Surrogate-model predictions

According to ML-r2SCAN+rVV10, a Pnma Sn₂S₃(001)/R-3m Sr₂NBr(10-14) stack has a work of separation of 0.73 J/m^2.

At the ML-r2SCAN+rVV10 level, a R-3m LiPb(10-11)/Pm-3m PbTiO₃(100) stack (remark: this method failed a lab check: work of separation) shows a work of separation of 1.75 J/m^2.